{"formula": "TiNbInC", "sg": "P-6m2", "xc": "ML-DFT-r2SCAN", "rigidity modulus [GPa]": 104}
{"formula": "Pd alloyed with Sc (T = 650 K)", "xc": "ML-DFT-r2SCAN", "free energy of solute segregation to grain boundaries [eV]": -0.1}